Estimates only: a machine-learned model predicted what each named method would give, and no value below is a calculation or measurement. Some random noise has been added.

What does estimated HSE06 give for the association energy (energy released on pairing, with all species neutral) of SiGe with a single Nb interstitial sitting right next to the Sn-on-Si substitution? about 0.4 eV.
Applied to the interface between Ag(111) and MoO2(-101) (tugarinovite structure) containing an amount of F equivalent to 0.87 ML (remark: not checked against measurements), estimated r2SCAN gives the work of adhesion (energy per area to part the interface into relaxed surfaces, leaving the impurity where the energy is lower) as 0.97 J/m².
This section concerns a single Se atom replacing O as a nearest neighbour of a vacancy on the O sublattice in anatase TiO2, whose association energy (energy released on pairing, with all species neutral) in estimated HSE06 is 0.76 eV.
Based on estimated r2SCAN, the segregation energy (best interface site versus semiconductor bulk, negative values favour pile-up) for interstitial Mn where LaGe meets SiGe(001) (remark: an idealized interface) is estimated at -1.7 eV.
Here the film-substrate work of separation (including relaxation, with the impurity remaining on the surface where it is more stable) for NiAl(110) bonded to aluminium diboride-type YB2(10-11) with Al at 0.38 monolayer coverage in between (remark: this method has passed no lab check, and failed one on pairs that react) is given by estimated r2SCAN+rVV10 as about 2.6 J/m².
[estimated r2SCAN] The relaxed work of separation (cost per unit area of detaching the film, with the impurity on the more favourable face) for NiAl(110)/WB(112) (α-MoB structure) with a sheet density of 8.7e14 O atoms per cm² between film and substrate (remark: not checked against measurements) is 0.5 J/m2.
